Estimates for ideal, clean interfaces

When ZrSi₂(010) (Cmcm) on a Sb₂Te(0001) (P-3m1) substrate is calculated with surrogate r2SCAN+rVV10, the interface separation energy is 1.51 J/m2.
When Mo(111) (Im-3m) on a Ti₂GaN(0001) (P6₃/mmc) substrate is calculated with surrogate r2SCAN+rVV10, the interface separation energy is 4.4 J/m2.
We ran surrogate r2SCAN+rVV10 on Pm-3m YPd3(110) on I4/mmm Sr2TiO4(001) (remark: this method failed a lab check: work of separation) and found that its interface separation energy is 1.57 J/m2.
When TaSb₂(001) (C2/m) on a TiTc(110) (Pm-3m) substrate is calculated with surrogate r2SCAN+rVV10, the interface separation energy is 4.13 J/m2.